Machine-learning estimates, not calculations

surrogate HSE06 predicts that Ti at a Hf site next to substitutional W on the Hf sublattice in HfO2 in Pca21 has an association energy for Ti_Hf(0) + W_Hf(+2) → Ti_Hf–W_Hf(+2) of 0.29 eV.